Machine-learning estimates, not calculations

| Compound | Theory | Work of separation [J m-2] |
|---|---|---|
| H-phase Ti₂AlN(101̄0)/hexagonal V₂AlC(101̄0) | surrogate r2SCAN+rVV10 | 4.7 |